ML-r2SCAN+rVV10 gives glassy Nb0.64Si0.23Ta0.13O2.385 (remark: a learned potential made the glass) a density of 4.1 g/cc. ML-r2SCAN+rVV10 gives glassy Ge0.07As0.36Se0.57 (remark: a learned potential made the glass) a density of 4.4 g/cc. ML-r²SCAN gives melt-quenched amorphous Zr0.43Mg0.35Si0.22 (remark: a learned potential made the glass) a density of 4.2 g/cc. ML-r2SCAN+rVV10 gives glassy Mg0.51Si0.49O1.49 (remark: a learned potential made the glass) a density of 2.8 g/cc. ML-r2SCAN+rVV10 gives amorphous Ta62Ni20Ti18 oxide (remark: a learned potential made the glass) a density of 6.9 g/cc. ML-r2SCAN+rVV10 predicts that amorphous Ge63Al37 oxynitride with 67% N (remark: a learned potential made the glass) has a density of 4.3 g/cc. ML-r2SCAN+rVV10 gives amorphous Ge51Sb49 oxide (remark: a learned potential made the glass) a density of 4.8 g/cc. ML-r2SCAN+rVV10 gives amorphous Zn30Sn27Co25Al18 oxide (remark: a learned potential made the glass) a density of 5.5 g/cc. ML-r2SCAN+rVV10 predicts that glassy Zr0.85Si0.15O2 (remark: a learned potential made the glass) has a density of 5.1 g/cc. ML-r²SCAN gives amorphous Fe67B24Ni9 (remark: a learned potential made the glass) a density of 7.4 g/cc. ML-r2SCAN+rVV10 gives glassy Ga0.74Al0.19Ti0.07O1.535 (remark: a learned potential made the glass) a density of 4.8 g/cc. ML-r2SCAN+rVV10 predicts that glassy ZrAlSiOxNy (Zr:Al:Si = 79:13:8, O:N = 82:18) (remark: a learned potential made the glass) has a density of 5.1 g/cc. ML-r²SCAN gives melt-quenched amorphous Fe0.76B0.18P0.06 (remark: a learned potential made the glass) a density of 7.2 g/cc. ML-r2SCAN+rVV10 predicts that glassy Nb0.69Sr0.31O2.035 (remark: a learned potential made the glass) has a density of 4.5 g/cc. ML-r2SCAN+rVV10 predicts that glassy SiBOxNy (Si:B = 65:35, O:N = 57:43) (remark: a learned potential made the glass) has a density of 2.4 g/cc. ML-r2SCAN+rVV10 predicts that glassy Ge0.15As0.08Te0.06Se0.71 (remark: a learned potential made the glass) has a density of 4.3 g/cc. ML-r²SCAN predicts that melt-quenched amorphous Fe0.53Hf0.25Co0.22 (remark: a learned potential made the glass) has a density of 10.4 g/cc. ML-r2SCAN+rVV10 gives amorphous Si74Ca26 oxynitride with 36% N (remark: a learned potential made the glass) a density of 2.8 g/cc. ML-r2SCAN+rVV10 predicts that glassy Ta0.64Zr0.36O2.32 (remark: a learned potential made the glass) has a density of 7.0 g/cc. ML-r²SCAN predicts that melt-quenched amorphous Co0.67Nb0.19Ni0.06B0.08 (remark: a learned potential made the glass) has a density of 8.7 g/cc. ML-r2SCAN+rVV10 gives amorphous Ta41B25Al21Si13 oxynitride with 12% N (remark: a learned potential made the glass) a density of 5.2 g/cc. ML-r2SCAN+rVV10 gives glassy Hf0.66Ti0.28W0.06O2.06 (remark: a learned potential made the glass) a density of 7.8 g/cc. ML-r2SCAN+rVV10 gives glassy Ta0.71Si0.25Zn0.04O2.315 (remark: a learned potential made the glass) a density of 6.2 g/cc. ML-r2SCAN+rVV10 gives glassy Ba0.32As0.1Se0.58 (remark: a learned potential made the glass) a density of 5.0 g/cc. ML-r2SCAN+rVV10 gives glassy PBiYOxNy (P:Bi:Y = 39:38:23, O:N = 28:72) (remark: a learned potential made the glass) a density of 6.1 g/cc. ML-r2SCAN+rVV10 predicts that glassy Ti0.32Sb0.35Se0.33 (remark: a learned potential made the glass) has a density of 5.4 g/cc. ML-r2SCAN+rVV10 gives amorphous Co63Ba30Al7 oxynitride with 16% N (remark: a learned potential made the glass) a density of 5.3 g/cc. ML-r2SCAN+rVV10 gives amorphous Ni58Hf31Al11 oxide (remark: a learned potential made the glass) a density of 7.2 g/cc. ML-r²SCAN gives melt-quenched amorphous Co0.52Fe0.29B0.19 (remark: a learned potential made the glass) a density of 8.0 g/cc. ML-r2SCAN+rVV10 gives glassy SiZnAlOxNy (Si:Zn:Al = 87:8:5, O:N = 56:44) (remark: a learned potential made the glass) a density of 2.8 g/cc. ML-r2SCAN+rVV10 gives amorphous Al74Pb26 oxide (remark: a learned potential made the glass) a density of 4.9 g/cc. ML-r2SCAN+rVV10 predicts that glassy Al0.79Hf0.21O1.605 (remark: a learned potential made the glass) has a density of 4.9 g/cc.